Within ML-r2SCAN with HSE06 band edges, TiRu on 4H-SiC(0001) (remark: this method failed a lab check) is found to have an electron injection barrier of 1.3 eV.